Machine-learning estimates, not calculations

surrogate HSE06 hybrid DFT predicts that the Co_i-Cl_i complex in Si-I has a binding energy (positive if they attract) (Cl_i(+1) + Co_i(+1) → Cl_i–Co_i(+2)) of 0.01 eV. estimated HSE06 hybrid DFT gives the V_B-Ca_B complex in hexagonal BN a binding energy (positive if they attract) (Ca_B(-1) + v_B(-1) → Ca_B–v_B(-2)) of 1.9 eV. surrogate HSE06 hybrid DFT predicts that the Sc_Si-As_Si complex in alpha-quartz SiO2 has a binding energy (positive if they attract) (between neutral defects) of 4.47 eV. estimated HSE06 hybrid DFT predicts that Ga on Zr's site next to interstitial Mn in monoclinic ZrO2 [P21/c] (remark: shallow levels aren't counted) has a transition level above valence band (+2/+1) of 2.23 eV. ML-estimated HSE06 hybrid DFT predicts that the Ni_i-Mn_Al complex in wurtzite AlN [P63mc, no. 186] (remark: shallow levels aren't counted) has a transition level above valence band (+1/0) of 1.88 eV. ML-predicted HSE06 hybrid DFT gives Cl on O's site next to Mo on Ce's site in ceria (CeO2) [Fm-3m] (remark: shallow levels aren't counted) a transition level below conduction band (0/-1) of 0.3 eV. estimated HSE06 hybrid DFT gives Be on Ga's site next to W on Ga's site in beta-Ga2O3 [C2/m] a binding energy (positive if they attract) (Fermi level at the host's own trapped hole's level) of 0.15 eV. surrogate HSE06 hybrid DFT predicts that the In_Al-Ag_Al complex in sapphire (Al2O3) has a binding energy (positive if they attract) (between neutral defects) of 0.25 eV. ML-HSE06 hybrid DFT predicts that the V_Hf-P_Hf complex in ordered Hf0.5Zr0.5O2 [Pc, no. 7] (ordered arrangement of the alloy atoms) (remark: shallow levels aren't counted) has a transition level above valence band (0/-3) of 1.67 eV. surrogate HSE06 hybrid DFT gives the Br_Si-Al_Si complex in 4H-SiC [P63mc, no. 186] a binding energy (positive if they attract) (Al_Si(-1) + Br_Si(-1) → Al_Si–Br_Si(-2)) of -0.14 eV. ML-HSE06 hybrid DFT gives Cd on Hf's site next to Nb on Hf's site in monoclinic HfO2 [P21/c] (remark: shallow levels aren't counted) a transition level above valence band (+1/0) of 0.86 eV. ML-predicted HSE06 hybrid DFT predicts that Ta on Ga's site next to interstitial N in InGaZnO4 [P2/m] (an ordered alloy) (remark: shallow levels aren't counted) has a transition level above valence band (+2/+1) of 1.12 eV. estimated HSE06 hybrid DFT gives the Na_i-As_Ge complex in diamond-cubic Ge [Fd-3m, no. 227] a binding energy (positive if they attract) (Fermi level at the conduction band's bottom) of 0.11 eV. estimated HSE06 hybrid DFT gives the Si_O-S_O complex in quartz-type GeO2 a binding energy (positive if they attract) (S_O(0) + Si_O(0) → S_O–Si_O(0)) of 1.14 eV. ML-estimated r2SCAN meta-GGA gives diffusion of interstitial gold in zinc-blende ZnSe (q = +1) a migration barrier of 0.45 eV. estimated HSE06 hybrid DFT predicts that the W_Ga-C_N complex in wurtzite GaN [P63mc, no. 186] has a binding energy (positive if they attract) (C_N(-1) + W_Ga(+2) → C_N–W_Ga(+1)) of 1.69 eV.